None of the values below was calculated or measured; each is a machine-learned estimate of what the named method would yield. Some random noise has been added.

Checked the estimated r2SCAN meta-GGA interfacial dopant segregation energy for interstitial Sc where ZrSi meets Si(110) (remark: an idealized interface) and got about -1.4 eV.
For the interfacial segregation energy for a substitutional P atom at the interface that Si(110) forms with Os (hcp) (remark: an idealized interface), the estimated r2SCAN meta-GGA value is -0.6 eV.
For interstitial Pd at the plane of contact between Zr2Rh and Ge(111) (remark: an idealized interface), estimated r2SCAN meta-GGA gives the interfacial segregation energy (energy at the preferred interface site, taking the semiconductor interior as zero) as -2.4 eV.
Modelling As on the Si sublattice in the interfacial region of VPt2/Si(110) (remark: an idealized interface) with estimated r2SCAN meta-GGA, one finds that the interface segregation energy (referenced to the dopant inside the semiconductor, negative if the best interface site attracts it) is -1.0 eV.
The estimated r2SCAN meta-GGA functional places the interfacial segregation energy (energy at the preferred interface site, taking the semiconductor interior as zero) for one P atom in place of a host Ge atom placed at the GdSi2-on-Ge(111) interface (remark: an idealized interface) at -1.47 eV.
The estimated r2SCAN meta-GGA result for the segregation energy (minimum dopant energy over interface sites minus its energy within the semiconductor) of Nb at an interstitial site at the junction of PdGa and Si(111) (remark: an idealized interface) is -1.63 eV.
Within estimated r2SCAN meta-GGA, the segregation energy per atom (most stable interface position minus a position inside the semiconductor) for a single Ga atom replacing Ge where a-AlLaO3 meets Ge(001) (remark: an idealized interface; a learned potential made the glass) comes to -0.6 eV.
[estimated r2SCAN meta-GGA] The segregation energy per dopant atom for the Be_Ge substitutional defect where Y3Si5 meets Ge(001) (remark: an idealized interface) is -1.1 eV.
Using estimated r2SCAN meta-GGA, we find that the best-site segregation energy (interface minus semiconductor interior) for substitutional P on the Si site at the boundary between Si(110) and a film of Y (remark: an idealized interface) is about -1.5 eV.
Based on estimated r2SCAN meta-GGA, the dopant segregation energy for interstitial F at the plane of contact between WIr (relaxed from COD 1523681) and SiGe(001) (remark: an idealized interface) is estimated at about -1.2 eV.
